Estimates from a network trained on simulations for known or invented materials (not first-principles results).

Task: estimate the ML-r2SCAN meta-GGA result for a RuSb/AlP(110) Schottky junction.
Answer: interface energy 0.80 J/m²

Task: estimate the ML-r2SCAN meta-GGA result for Ba solute in Ag at 550 K.
Answer: free energy of segregation to grain boundaries -1.38 eV

Q: What does an ML model of a dielectric-dependent hybrid+SOC give for Sr0.5Pb0.5Zr0.5Sn0.5O3/KTaO3, pseudomorphic on SrTiO3(001) (remark: this method failed a lab check)?
A: The hole barrier from the first layer into the second is 1.04 eV.

Task: estimate the ML-HSEsol result for Sm2TaNb(PO4)4(SO4)2 [P1, no. 1] (remark: 4f levels left out).
Answer: estimated band gap 4.23 eV

Task: estimate the ML-r2SCAN+rVV10 with HSE06 band edges result for Fm-3m NaF(100) on Fd-3m La2Zr2O7(110).
Answer: valence offset (film less substrate) -2.41 eV

Task: estimate the ML-r2SCAN+rVV10 with HSE06 band edges result for RbO(001) [Immm] on a CdZnTe2(100) [P-4m2] [zincblende (110)] substrate, lattice match 4.
Answer: valence offset (film less substrate) 0.84 eV

Task: estimate the ML-r2SCAN+rVV10 result for LuAg6Au2Br11 [C2/c, no. 15].
Answer: shear modulus 6.8 GPa

Task: estimate the ML-r2SCAN meta-GGA result for Cr2MnAl [Pmma, no. 51].
Answer: estimated band gap 0.00 eV

Q: What does ML-r2SCAN meta-GGA give for amorphous Cr57Ta18Te16Al9 oxide (remark: a learned potential made the glass)?
A: The static dielectric constant is 13.8.

Task: estimate the ML-r2SCAN meta-GGA result for Sc6IrAs2 [P-62m].
Answer: plasma frequency 1.96 eV

Q: What does ML-r2SCAN with HSE06 band edges give for F on O's site in LaInO3 [Pnma] (in the growth that favours it most) (remark: further charges may be stable)?
A: The formation energy with Fermi level in mid gap is 0.01 eV.

Task: estimate the ML model of the study of adsorption in HSE06 (starting from r2SCAN's structures) result for a (001)-oriented surface of GdCoBi [P4/nmm, no. 129].
Answer: adsorption energy of O by HSE06 -0.95 eV